A fitted model's guesses for possibly hypothetical materials (not calculations)

ML-r2SCAN run on CaPd₂Al₉ intermetallic (No. 141) finished: imaginary dielectric function ε2 (interband only) at 5 eV = 5.5
ML-r²SCAN+rVV10 run on OsCd3In8Sn4As16 (I-4m2) finished: imaginary dielectric function ε2 (interband only) at 5 eV = 11
ML-r²SCAN+rVV10 run on SrMgBi₂ intermetallic (No. 139) finished: imaginary dielectric function ε2 (interband only) at 5 eV = 7.8
ML-r2SCAN run on Zr₄Ta₅V₃Mo₃ intermetallic (No. 74) finished: imaginary dielectric function ε2 (interband only) at 5 eV = 13
ML-r2SCAN run on Au₄Rh₆Mo₃Zn₂Ti₉ (No. 123) finished: imaginary dielectric function ε2 (interband only) at 5 eV = 10
ML-r2SCAN run on BaPt₂Ga₅ intermetallic (No. 71) finished: imaginary dielectric function ε2 (interband only) at 5 eV = 6.8
ML-r²SCAN+rVV10 run on Ni₂BaTe₁₅As₈ (No. 8) finished: imaginary dielectric function ε2 (interband only) at 5 eV = 5.4
ML-r2SCAN run on Mo₄₀Cr₂V₅Hf₇P₇ (No. 2) finished: imaginary dielectric function ε2 (interband only) at 5 eV = 14
ML-r2SCAN run on Zn₃MgGa₃ intermetallic (No. 194) finished: imaginary dielectric function ε2 (interband only) at 5 eV = 1.9
ML-r2SCAN run on La₃Pt₄Mg₇ intermetallic (No. 12) finished: imaginary dielectric function ε2 (interband only) at 5 eV = 5.7
ML-r2SCAN run on niobium titanium germanide NbTiGe₄ (No. 38) finished: imaginary dielectric function ε2 (interband only) at 5 eV = 17
ML-r2SCAN run on Ta₆MgC₃S₆ (No. 12) finished: imaginary dielectric function ε2 (interband only) at 5 eV = 8.4
ML-r2SCAN run on nickel palladium phosphide NiPd₆P (No. 123) finished: imaginary dielectric function ε2 (interband only) at 5 eV = 5.9
ML-r2SCAN run on Sc2NbB6 (P6/mmm) finished: imaginary dielectric function ε2 (interband only) at 5 eV = 9
ML-r2SCAN run on Ba₈PdPt₂Fe intermetallic (No. 10) finished: imaginary dielectric function ε2 (interband only) at 5 eV = 3.1
ML-r2SCAN run on Ga₆Ir₅Cu intermetallic (No. 65) finished: imaginary dielectric function ε2 (interband only) at 5 eV = 8.1
ML-r2SCAN run on CaZn3Sn2 (C2/m) finished: imaginary dielectric function ε2 (interband only) at 5 eV = 4.6
ML-r²SCAN+U run on barium palladium fluoride BaPd₄F₁₂ (No. 229) finished: imaginary dielectric function ε2 (interband only) at 5 eV = 0.73
ML-r2SCAN run on SrCa₃Ga intermetallic (No. 11) finished: imaginary dielectric function ε2 (interband only) at 5 eV = 2.8
ML-r2SCAN run on HfTaAlC (P-6m2) finished: imaginary dielectric function ε2 (interband only) at 5 eV = 10
ML-r2SCAN run on Rh₆Ir₂Al₇ScLa₇ (No. 38) finished: imaginary dielectric function ε2 (interband only) at 5 eV = 7.9
ML-r2SCAN run on Nb₂Ni₉Zn intermetallic (No. 123) finished: imaginary dielectric function ε2 (interband only) at 5 eV = 7.1
ML-r2SCAN run on Hf2Ni3 (Pna21) finished: imaginary dielectric function ε2 (interband only) at 5 eV = 10
ML-r2SCAN run on zinc manganese zirconium sulfide ZnMnZrS₄ (No. 74) finished: imaginary dielectric function ε2 (interband only) at 5 eV = 7.2